Task: estimate the ML-optB88-vdW result for Al2 N3 Nb5 [R3̄m, #166].
Answer: predicted bandgap energy 0.00 eV